{"compound": "AlBeCuSi2S7", "space_group": "P61", "method": "ML-r²SCAN", "F_vib(600 K) [meV/atom]": -76}
{"compound": "CoNi2Hf3", "space_group": "Cmmm", "method": "ML-r²SCAN", "min. plasma freq. [eV]": 3.41}
{"compound": "Tl2TeO4", "space_group": "I4/mmm", "method": "ML-r²SCAN shifted to the HSE06 gap + spin-orbit coupling", "estimated absorption onset relative to the band gap [eV]": 0.417}
{"compound": "GaMgSc", "space_group": "P-6m2", "system": "Vac_Sc (q = 0), Sc-rich", "method": "ML-r²SCAN", "formation energy before relaxation [eV]": 2.46}
{"compound": "amorphous Ta76B13C11", "method": "ML-r²SCAN", "remark": "a learned potential made the glass", "average bond length [Å]": 2.810}
{"compound": "Y3Hf12Sc6Cu2Br", "space_group": "P63/mmc", "method": "ML-r²SCAN", "estimated energy gap including spin-orbit interaction [eV]": 0.00}
{"compound": "Cu2Zn(BO3)2", "space_group": "P21", "method": "ML-r²SCAN", "ν of the strongest IR band [cm^-1]": 1294}
{"compound": "BaCoTe3", "space_group": "P21/m", "method": "ML-r²SCAN", "largest local moment [μ_B]": 1.52}
{"compound": "RhScFeO4", "space_group": "Imma", "method": "ML-r²SCAN+U", "E(VB) − E(VB−1) in the spin channel of the valence-band maximum [eV]": 0.051}
{"compound": "a-Se54Te40Ti6", "method": "ML-r²SCAN+rVV10", "remark": "a learned potential made the glass", "mean coordination number": 2.3}
{"compound": "WMo2Al8", "space_group": "C2/m", "method": "ML-r²SCAN", "universal anisotropy index A^U": 0.257}
{"compound": "SbUO5", "space_group": "C2/c", "method": "ML-r²SCAN", "density-of-states mass md* for holes [m₀]": 37.3}
{"compound": "Fe2Ag3S4", "space_group": "Pnma", "method": "ML-r²SCAN", "estimated volume deformation potential of the band gap aV [eV]": 0.95}
{"compound": "ZnHgS2", "space_group": "I-42d", "method": "ML-r²SCAN", "unsigned hydrostatic piezo coefficient dh [pC/N]": 0.08}
{"compound": "Y4SbPd5", "space_group": "P4/mmm", "method": "ML-r²SCAN", "longitudinal wave velocity [km s⁻¹]": 4.18}
{"compound": "Pnma PbBr2(100) on R-3m NaInS2(10-11)", "method": "ML-r²SCAN+rVV10", "shortest distance across the interface [Å]": 2.67}